zirconium cerium oxide (Zr0.9Ce0.1O2) is characterized by an ML-estimated elastic constant C44 of 91 GPa.